# Values estimated by a neural network for possibly hypothetical materials

We ran ML-r2SCAN+rVV10 on La(111) deposited on Pt₂Si(100) (remark: this method failed a lab check) and found that its work of separation is 3.54 J/m².